In place of calculations or measurements, all entries below give a machine-learned model's estimate of what the named method would yield. Some random noise has been added.

Within ML-r2SCAN, the best-site segregation energy (interface minus semiconductor interior) for an interface between PdIn (CsCl type) and SiGe(001) containing the Cr_i defect (remark: an idealized interface) comes to -1.2 eV.
Note that the ML-r2SCAN energy of segregation (dopant at the optimal interface site minus dopant in the semiconductor) for interstitial Li located at the SiGe(001)/Ga (α-gallium) boundary (remark: an idealized interface) is -0.7 eV.
Based on ML-r2SCAN, the bulk-to-interface segregation energy for B at an interstitial site at the interface between Be (hcp) and Ge(110) (remark: an idealized interface) is estimated at -2.43 eV.
The table lists the ML-r2SCAN segregation energy per dopant atom for S at an interstitial site where amorphous HfO2 meets Si(001) (remark: an idealized interface; a learned potential made the glass) as -1.4 eV.
Estimated segregation energy per atom (most stable interface position minus a position inside the semiconductor) for C occupying one Si site at the plane of contact between ZrNi2Si2 and Si(001) (remark: an idealized interface) (ML-r2SCAN): -0.10 eV.
As for the Mn_i defect at the Si(001) face beneath a layer of V2H (remark: an idealized interface), the interfacial segregation energy (energy at the preferred interface site, taking the semiconductor interior as zero) with ML-r2SCAN comes out at -2.9 eV.
